Machine-learning estimates, not calculations

At the estimated r2SCAN+rVV10 level, the NdSe2(10-2) (P21/c)/Na2Se(111) (Fm-3m) interface shows a W_sep of 0.35 J m-2. At the estimated r2SCAN+rVV10 level, P-31m Ta2N(11-2-1) on Pnnm CaBr2(100) (remark: this method failed a lab check: work of separation) shows a W_sep of 0.6 J m-2. At the estimated r2SCAN+rVV10 level, I41/amd Zr9S2(001) on Im-3m Ta(110) shows a W_sep of 3.97 J m-2. At the estimated r2SCAN+rVV10 level, the Sn(100) (I41/amd)/Cs2O(10-14) (R-3m) interface (remark: this method failed a lab check: work of separation) shows a W_sep of 0.46 J m-2.